# Approximate values from a learned model

| Compound | Space group | Method | Cohesive energy with spin-orbit coupling [eV/atom] |
|---|---|---|---|
| NiIn9Ga2 | P4/mmm | ML-r²SCAN | 2.46 |
| Ba5Au2Ga | I4/mcm | ML-r²SCAN | 3.04 |
| RaCu3O4 | Cmmm | ML-r²SCAN | 4.36 |
| Ba3Pd4Hf4 | Immm | ML-r²SCAN | 4.63 |
| ScRhZrZn | I-4m2 | ML-r²SCAN | 4.66 |
| CoBi3RuS10 | P3m1 | ML-r²SCAN | 3.23 |
| Tl2SnClF5 | I4mm | ML-r2SCAN+rVV10 | 3.64 |
| Cr5Ir4Au | Pmmm | ML-r²SCAN | 4.83 |
| Pt3Ni3Ir | P63/m | ML-r²SCAN | 5.16 |
| Sc4AuAlC2 | P-6m2 | ML-r²SCAN | 5.41 |
| Ru4Al | P21212 | ML-r²SCAN | 5.77 |
| Sr3Pt | Cmmm | ML-r2SCAN+rVV10 | 3.33 |
| MgNiCuSb2 | I-4m2 | ML-r²SCAN | 3.14 |
| Co4AgB3 | Pmmm | ML-r²SCAN | 5.04 |
| Ba2AuInTe5 | Cmc21 | ML-r²SCAN | 3.32 |
| LiScSi2 | Pnma | ML-r²SCAN | 4.18 |
| LiMn3Tl2Ga3F18 | P1 | ML-r²SCAN | 4.15 |
| Y2HfGa3Ge3Au | P-3m1 | ML-r²SCAN | 4.34 |
| Y6Pt2Tl | P21/c | ML-r²SCAN | 4.82 |
| NaCuHfFe3 | Pnma | ML-r²SCAN | 3.97 |
| Cs5Sb2Au2 | Cmce | ML-r2SCAN+rVV10 | 2.42 |
| Ca2Au3In2 | Cmcm | ML-r²SCAN | 3.48 |
| Mg10Be4Zn5B6Rh25 | P4/mmm | ML-r²SCAN | 4.67 |
| NbMo14Cr | Cmmm | ML-r²SCAN | 5.52 |